{"formula": "Mg2SnSiAs4", "sg": "I-4", "case": "Li on Mg's site", "xc": "ML-r2SCAN+rVV10 with HSE06 band edges", "remark": "further charges may be stable", "(0/1-) level relative to the valence band maximum [eV]": 0.09}
{"formula": "glassy (Al2O3)0.405(HfO2)0.413(Lu2O3)0.183", "xc": "ML-r2SCAN+rVV10", "remark": "a learned potential made the glass", "Young's modulus [GPa]": 139}
{"formula": "Ir3Nb2Ta", "sg": "P4/mmm, No. 123", "case": "(113) face", "xc": "ML-DFT-r2SCAN", "surface energy σ [J/m2]": 2.74}
{"formula": "Al4Mg3Li6F24", "sg": "C2/c, No. 15", "case": "(110) face, from the bulk band edges", "xc": "ML-DFT-HSE06", "E_vac − E_VBM [eV]": 10.74}
{"formula": "BaScBO3F2", "sg": "P6_3/m, No. 176", "xc": "ML-DFT-r2SCAN", "hole eff. mass [m0]": 5.6}
{"formula": "LaScO3/PbTiO3 on SrHf0.25Ti0.75O3(001)", "xc": "an ML model of a dielectric-dependent hybrid+SOC", "remark": "this method failed a lab check", "valence band lineup (LaScO3 measured from PbTiO3) [eV]": -1.10}
{"formula": "Ni6Ga3Al3Y13La4", "sg": "Pmm2, No. 25", "xc": "ML-DFT-r2SCAN", "predicted bandgap energy [eV]": 0.00}
{"formula": "Sc9Te2", "sg": "Cmc2_1, No. 36", "case": "neutral Te vacancy defect, at the Te-rich extreme", "xc": "ML-DFT-r2SCAN", "formation enthalpy [eV]": 4.09}
{"formula": "V2RhAl2", "sg": "I4/mmm", "case": "(105) surface", "xc": "ML-DFT-r2SCAN", "surface energy σ [J/m2]": 2.20}
{"formula": "glassy Ge39P22Te30Se9 (at.%)", "xc": "ML-r2SCAN+rVV10", "remark": "a learned potential made the glass", "E_form [eV/atom]": 0.08}
{"formula": "monoclinic Bi2In4S9 (001) covered by zircon-type ZrSiO4 (100)", "xc": "ML-r2SCAN+rVV10", "remark": "this method failed a lab check", "interface separation energy [J/m2]": 0.74}
{"formula": "bismuth antimonate (BiSbO4)", "sg": "P2_1/c, No. 14", "case": "(11-1) face", "xc": "ML-r2SCAN+rVV10", "E_vac − E_VBM [eV]": 6.86}
{"formula": "glassy Ta51Si17Sb32 (at.%)", "xc": "ML-r2SCAN+rVV10", "remark": "a learned potential made the glass", "density (d) [g/cm^3]": 11.20}
{"formula": "monolayer WSe2 on VTe2", "xc": "ML-r2SCAN+rVV10 with HSE06 band edges", "remark": "this method failed a lab check", "n-SBH [eV]": 1.30}
{"formula": "barium orthosilicate (Ba2SiO4)", "sg": "Pnma, No. 62", "xc": "ML-r2SCANh", "clamped-ion dielectric permittivity ε(∞)": 3.24}
{"formula": "BiSnHo2", "sg": "Cmcm, No. 63", "xc": "ML-r2SCAN+rVV10", "formation energy from the elements [eV/atom]": -0.92}
{"formula": "MnKSe2", "sg": "P-1, No. 2", "xc": "ML-DFT-HSE06", "clamped-ion dielectric permittivity ε(∞)": 6.06}
{"formula": "Ti4Al", "sg": "P21/m", "xc": "ML-DFT-r2SCAN", "ħω_p [eV]": 1.91}
{"formula": "Fm-3m K2Se(110) on R3m BaTiO3(11-20)", "xc": "ML-r2SCAN+rVV10", "remark": "this method failed a lab check", "interface separation energy [J/m2]": 0.78}
{"formula": "ULiNaSe3", "sg": "P2_1/m, No. 11", "xc": "ML-DFT-r2SCAN", "formation energy from the elements [eV/atom]": -1.51}
{"formula": "Sn8MnGa7O28", "sg": "P1, No. 1", "xc": "ML-DFT-r2SCAN", "formation energy from the elements [eV/atom]": -1.85}
{"formula": "MnHgTlS2", "sg": "I-4m2, No. 119", "case": "(001) face", "xc": "ML-DFT-r2SCAN", "E_vac − E_VBM [eV]": 4.43}
{"formula": "Mg3CdTe4", "sg": "P-43m", "case": "(210) surface, from the bulk band edges", "xc": "ML-r2SCAN+rVV10", "E_vac − E_VBM [eV]": 6.32}
{"formula": "Ag (001) on top of Sb2O3 (100)", "xc": "ML-r2SCAN+rVV10 with HSE06 band edges", "n-SBH [eV]": 0.96}
{"formula": "Ta3Fe on top of a-HfSiO4, with 2 O/nm² at the interface", "xc": "ML-DFT-r2SCAN", "remark": "a learned potential made the glass", "work per unit area to separate the interface without relaxation [J/m2]": 2.10}
{"formula": "amorphous Co52Ta30Sc18", "xc": "ML-DFT-r2SCAN", "remark": "a learned potential made the glass; the modulus is about 15% above a fully relaxed glass's", "Young's modulus [GPa]": 119}
{"formula": "PtNdSi3", "sg": "Cmmm, No. 65", "case": "(201) face", "xc": "ML-r2SCAN+rVV10", "electron work function [eV]": 4.02}
{"formula": "Ir3TiLu2", "sg": "P6_3/mmc, No. 194", "xc": "ML-r2SCAN+rVV10", "formation energy from the elements [eV/atom]": -1.03}
{"formula": "AlIr2Y2", "sg": "C2/c, No. 15", "xc": "ML-DFT-r2SCAN", "formation energy from the elements [eV/atom]": -0.99}
{"formula": "TiN (001) on top of LiNbO3 (11−20)", "xc": "ML-r2SCAN+rVV10 with HSE06 band edges", "n-SBH [eV]": 0.77}
{"formula": "melt-quenched amorphous Ni53Zr29Ta18 (at.%)", "xc": "ML-DFT-r2SCAN", "remark": "a learned potential made the glass", "density (d) [g/cm^3]": 9.79}
{"formula": "Sc2LaSbSe6", "sg": "P2_1/m, No. 11", "xc": "ML-DFT-HSE06", "clamped-ion dielectric permittivity ε(∞)": 9.3}